{"compound": "Bi20 S14 Se21", "space_group": "P-1, No. 2", "method": "ML-HSE06 with spin-orbit coupling", "predicted bandgap [eV]": 0.84}
{"compound": "Ag1 As2 Cl1 Cu1 F1 O4", "space_group": "P-1, No. 2", "method": "ML-HSE06 hybrid DFT", "predicted bandgap [eV]": 2.92}
{"compound": "Co1 Mn1 O4 Sc1", "space_group": "P4₁22, No. 91", "method": "ML-HSE06 hybrid DFT", "predicted bandgap [eV]": 2.20}
{"compound": "As2 K3 P4 Pa3", "space_group": "P-3m1, No. 164", "method": "ML-G0W0 with spin-orbit coupling", "predicted bandgap [eV]": 1.56}
{"compound": "C1 N2 Sr2", "space_group": "Cmce, No. 64", "method": "ML-HSE06 hybrid DFT", "predicted bandgap [eV]": 2.29}
{"compound": "Ca2 Li2 Nb4 O13", "space_group": "R-3m, No. 166", "method": "ML-HSE06 hybrid DFT", "predicted bandgap [eV]": 4.03}
{"compound": "Cu3 F24 Hg4 In1 Rb8", "space_group": "P2₁/m, No. 11", "method": "ML-HSE06 hybrid DFT", "predicted bandgap [eV]": 2.44}
{"compound": "Ag2 As1 O4 Rb1", "space_group": "I-42m, No. 121", "method": "ML-HSE06 hybrid DFT", "predicted bandgap [eV]": 2.00}
{"compound": "Ca3 Cd5 Cs6 P6 Sb2 Sr1", "space_group": "R3, No. 146", "method": "ML-G0W0 with spin-orbit coupling", "predicted bandgap [eV]": 1.66}
{"compound": "In2 Ni1 Te4 Tl1", "space_group": "I-4, No. 82", "method": "ML-HSE06 hybrid DFT", "predicted bandgap [eV]": 0.51}
{"compound": "SbBO4", "space_group": "I41/amd", "method": "ML-HSEsol", "predicted bandgap [eV]": 3.54}
{"compound": "Mn6 Mo1 S10", "space_group": "Immm, No. 71", "method": "ML-HSE06 hybrid DFT", "predicted bandgap [eV]": 0.00}